- ilmenite-type ZnTiO3(10−14)/Bi(0001) interface: ML-r2SCAN+rVV10 with HSE06 band edges Ec − EF at the interface 1.1 eV